Task: estimate the ML-r²SCAN+rVV10 result for Na₃Hg₂PaTe₆ in R3̄c, No. 167.
Answer: hole mass 1.07 m_e

Task: estimate the ML-PBE0 result for lithium substituting for iron in Fe₂O₃ in C2/m, No. 12 (remark: further charges may be stable).
Answer: transition level above valence band (+1/0) 0.87 eV